Rough figures, taken from calculations and perturbed at random.

Note on Bi2Te2S on WSe2: CBO (Bi₂Te₂S relative to WSe₂) with approximate r2SCAN+rVV10 with HSE06 band edges is about -1.40 eV.
Note on Ga in place of Ge or Si at the interface of Ge on Si(110) (0.8×10¹⁴ per cm²): energy change on moving the impurity from bulk germanium to the interface with approximate r2SCAN is 0.08 eV.
The approximate r2SCAN value of the segregation energy per defect for the Cu Σ5(210) grain boundary (structure 2) with C at interstitial site 1, O at interstitial sites 2 and 3, and C substituted at the loose site is -1.1 eV.
As for chlorine replacing oxygen next to scandium replacing zirconium in monoclinic zirconium(IV) oxide, the transition level (2+/0) above E_v with approximate PBE0 comes out at about 1.46 eV.
We consider the Si₀.₅Ge₀.₅/Si(111) heterostructure with an interfacial Ge or Si atom replaced by B (0.65 x 10^14 cm^-2) (remark: the alloy is an ordered stand-in), for which the approximate r2SCAN impurity segregation energy (interface minus bulk Si₀.₅Ge₀.₅) is 0.00 eV.
Entry for fluorine replacing oxygen next to nitrogen replacing oxygen in rhombohedral lanthanum aluminium oxide (R-3c, rhombohedral): approximate r2SCAN association energy ((F_O–N_O) (q = +1) formed from F_O (q = +1) + N_O (q = 0), positive = bound) = about 0.38 eV.
For Cl migration by the vacancy mechanism in Al2O3 (R-3c, corundum, on O's site, paired with a vacancy of O, charge +1) (remark: At the highest saddle the closed shell isn't the lowest electronic state), we find the approximate r2SCAN upper bound on the 3D migration barrier to be about 5.4 eV.
When gallium incorporated in the film on the Si site surrounded by 2 Ti and 2 Si atoms (site 1) in wide sample 9 of silicon contacted with amorphous Ti₀.₅₀Si₀.₅₀ is treated with approximate HSE06 + spin-orbit coupling, the electron barrier height shift is -0.14 eV.
